Values estimated by a neural network for real and hypothetical materials.

With ML-r2SCAN+rVV10, we obtain for Li2Pt(SH)6 (space group P-3) a hole effective mass of 1.62 m_e.

Calculations on C8H20Br2N2 (space group P2_1/c, #14) with ML-r2SCAN+rVV10 yield a hole effective mass of 6.6 m_e.

Calculations on InO3V (space group R-3c, #167) with ML-r2SCAN+U yield a hole effective mass of 3.8 m_e.

Calculations on AgCl10Na2TlY2 (space group Pc, #7) with ML-r2SCAN+rVV10 yield a hole effective mass of 5.6 m_e.

Calculations on As2S6Zn3 (space group I-43m, #217) with ML-r2SCAN+rVV10 yield a hole effective mass of 1.58 m_e.

Calculations on Br6RbTl3 (space group P4_2/m, #84) with ML-r2SCAN+rVV10 yield a hole effective mass of 2.18 m_e.

Calculations on Cl2Na (space group C2/m, #12) with ML-r2SCAN+rVV10 yield a hole effective mass of 2.51 m_e.

With ML-r2SCAN+rVV10, we obtain for Nb2OF8 (space group P2/c) a hole effective mass of 15.8 m_e.

With ML-r2SCAN+rVV10, we obtain for C17H12BrClN2O (space group P-1, #2) a hole effective mass of 8.3 m_e.

With ML-DFT (r2SCAN), we obtain for Cs2F5NaOZr (space group I4mm, #107) a hole effective mass of 5.3 m_e.

With ML-DFT (r2SCAN), we obtain for calcium pyrotantalate (Ca2Ta2O7) (space group C2/m, #12) a hole effective mass of 2.86 m_e.

Calculations on MgLa2H8 (space group Immm) with ML-DFT (r2SCAN) yield a hole effective mass of 0.60 m_e.

Calculations on Gd2HgS4 (space group Fd-3m, #227) with ML-HSE06 with spin-orbit coupling where it matters, averaged at 300 K yield an avg. mh* at the HSE06 level of 0.91 m_e.

Calculations on KAgCeSeS2 (space group P21/m) with ML-r2SCAN+rVV10 yield a hole effective mass of 1.79 m_e.

Calculations on O11P2Ta2Zn (space group C2/c, #15) with ML-DFT (r2SCAN) yield a hole effective mass of 3.7 m_e.

Calculations on Ca3CoO9Sb2 (space group P2_1/c, #14) with ML-r2SCAN+U yield a hole effective mass of 8.1 m_e.

Calculations on NaSrIrH6 (space group F-43m) with ML-DFT (r2SCAN) yield a hole effective mass of 27.2 m_e.

With ML-r2SCAN+U, we obtain for nickel orthovanadate (Ni3V2O8) (space group P2_1/c, #14) a hole effective mass of 4.6 m_e.

With ML-DFT (r2SCAN), we obtain for OSeSnSr (space group P2_1/m, #11) a hole effective mass of 0.78 m_e.

Calculations on Br3F3Ti2 (space group P-62m, #189) with ML-r2SCAN+U+rVV10 yield a hole effective mass of 2.86 m_e.

With ML-DFT (r2SCAN), we obtain for FK3O4PRb (space group Pna2_1, #33) a hole effective mass of 15.8 m_e.

Calculations on C4CaCl2N6O4Rb10 (space group P2_1/c, #14) with ML-r2SCAN+rVV10 yield a hole effective mass of 17.0 m_e.

Calculations on C26H22F2N2O4 (space group P-1, #2) with ML-r2SCAN+rVV10 yield a hole effective mass of 9.5 m_e.

With ML-r2SCAN+rVV10, we obtain for AuO3Sr2 (space group Cmcm, #63) a hole effective mass of 2.16 m_e.

Calculations on Cs6Be8Zn3P2O19 (space group P-1) with ML-DFT (r2SCAN) yield a hole effective mass of 11.7 m_e.

Calculations on F14H8N2PdS (space group P-1, #2) with ML-r2SCAN+rVV10 yield a hole effective mass of 26.3 m_e.

Calculations on Fr2KScI6 (space group Fm-3m) with ML-r2SCAN+rVV10 yield a hole effective mass of 1.42 m_e.

With ML-r2SCAN+rVV10, we obtain for K2SnV2S7 (space group C2/m) a hole effective mass of 3.2 m_e.

With ML-r2SCAN+U+rVV10, we obtain for BrCd2Cl15MoSn2 (space group I-4m2, #119) a hole effective mass of 8.5 m_e.

Calculations on Br8Hg2K2Ni (space group P-1, #2) with ML-r2SCAN+U+rVV10 yield a hole effective mass of 3.4 m_e.

With ML-r2SCAN+rVV10, we obtain for Cd3Cl16Tl10 (space group I4/m, #87) a hole effective mass of 1.58 m_e.

With ML-DFT (r2SCAN), we obtain for AgAl3Ca3Mg2O10 (space group Amm2, #38) a hole effective mass of 2.24 m_e.